# Approximate values from a learned model for real and hypothetical materials (not simulated directly)

- PbSi7 (No. 215), (100) face: ML-r2SCAN γ_surf 1.06 J/m2
- I in Au at 850 K: ML-r2SCAN grain boundary segregation free energy -0.65 eV